Machine-learning estimates for possibly hypothetical materials.

At the ML-DFT (r2SCAN) level, a film of ScNiSi on β-Ga₂O₃(001) shows an interface energy of -1.40 J/m².
At the ML-DFT (r2SCAN) level, PtSn on Si(110), with segregated B shows an interface energy of 0.62 J/m².
According to ML-DFT (r2SCAN), HfSn on ZnTe(001) has an interface energy of 0.46 J/m².
According to ML-DFT (r2SCAN), a film of PdAs₂ on β-Ga₂O₃(001) has an interface energy of 1.75 J/m².